{"formula": "Ag2UF8", "sg": "#139", "xc": "ML-HSE06", "high-frequency dielectric constant": 2.9}
{"formula": "Zn4Fe8SnGe3N16", "sg": "C2", "xc": "ML-r²SCAN", "high-frequency dielectric constant ε∞ (r2SCAN)": 9}
{"formula": "Ba8AgBi5", "sg": "#82", "xc": "ML-HSE06", "high-frequency dielectric constant": 11}
{"formula": "LaCrWO6", "sg": "#146", "xc": "ML-HSE06", "high-frequency dielectric constant": 4.7}
{"formula": "CdB2Se4", "sg": "#227", "xc": "ML-r²SCAN", "high-frequency dielectric constant ε∞ (r2SCAN)": 7.8}
{"formula": "KF", "sg": "P63/mmc", "xc": "ML-r²SCAN", "high-frequency dielectric constant ε∞ (r2SCAN)": 1.9}
{"formula": "Sn3CO8", "sg": "#12", "xc": "ML-HSE06", "high-frequency dielectric constant": 3.7}
{"formula": "WOCl3", "sg": "#19", "xc": "ML-r²SCAN+U and HSE06", "high-frequency dielectric constant": 4.2}
{"formula": "NdYEr2Se2O12", "sg": "#11", "xc": "ML-r²SCAN", "high-frequency dielectric constant": 3.9}
{"formula": "CaSc2Sb2(PO4)6", "sg": "#148", "xc": "ML-HSE06", "high-frequency dielectric constant": 2.7}
{"formula": "CaMgCo6P6O26", "sg": "#2", "xc": "ML-HSE06", "high-frequency dielectric constant": 3.7}
{"formula": "Cd3HgSe4", "sg": "P-43m", "xc": "ML-r²SCAN", "high-frequency dielectric constant": 7.9}
{"formula": "Sr2ScWO6", "sg": "#12", "xc": "ML-HSE06", "high-frequency dielectric constant": 4.7}
{"formula": "Sr4Bi2Se9", "sg": "P-1", "xc": "ML-HSE06", "high-frequency dielectric constant": 7.9}
{"formula": "PbMnI6", "sg": "#13", "xc": "ML-r²SCAN", "high-frequency dielectric constant ε∞ (r2SCAN)": 6.5}
{"formula": "CuSnAsSe3", "sg": "P21/m", "xc": "ML-HSE06", "high-frequency dielectric constant": 19}
{"formula": "Bi2FeScO6", "sg": "#4", "xc": "ML-HSE06", "high-frequency dielectric constant": 5.4}
{"formula": "Sr2Al2Sb4O11", "sg": "#6", "xc": "ML-r²SCAN", "high-frequency dielectric constant ε∞ (r2SCAN)": 3.8}
{"formula": "K4TiBPdN2Cl7", "sg": "#1", "xc": "ML-HSE06", "high-frequency dielectric constant": 2.9}
{"formula": "K2Li3InSe2S2", "sg": "#2", "xc": "ML-r²SCAN and r²SCAN+rVV10", "high-frequency dielectric constant": 4.0}
{"formula": "Ca4Ni2SeSO12", "sg": "#160", "xc": "ML-HSE06", "high-frequency dielectric constant": 3.4}
{"formula": "KLiBiP3S8", "sg": "#9", "xc": "ML-HSE06", "high-frequency dielectric constant": 5.1}
{"formula": "KYS2", "sg": "#17", "xc": "ML-HSE06", "high-frequency dielectric constant": 4.4}
{"formula": "LaInS3", "sg": "#109", "xc": "ML-r²SCAN", "high-frequency dielectric constant ε∞ (r2SCAN)": 6.3}
{"formula": "Sc3W2N7", "sg": "P63mc", "xc": "ML-HSE06", "high-frequency dielectric constant": 7.7}
{"formula": "Sm4OsRh3O13", "sg": "R-3m", "xc": "ML-HSE06", "high-frequency dielectric constant": 6.3}
{"formula": "Y2PtZrO6", "sg": "#58", "xc": "ML-r²SCAN", "high-frequency dielectric constant ε∞ (r2SCAN)": 5.1}
{"formula": "VSrO4", "sg": "#63", "xc": "ML-r²SCAN+U and HSE06", "high-frequency dielectric constant": 3.2}
{"formula": "CuInZrSe3", "sg": "#63", "xc": "ML-r²SCAN", "high-frequency dielectric constant": 14}
{"formula": "K2Rb2AgCl5", "sg": "#15", "xc": "ML-r²SCAN", "high-frequency dielectric constant ε∞ (r2SCAN)": 2.5}
{"formula": "Cs2GeCl4", "sg": "#62", "xc": "ML-HSE06", "high-frequency dielectric constant": 2.9}
{"formula": "Cs2SmReP4", "sg": "Cmcm", "xc": "ML-r²SCAN", "high-frequency dielectric constant ε∞ (r2SCAN)": 7.9}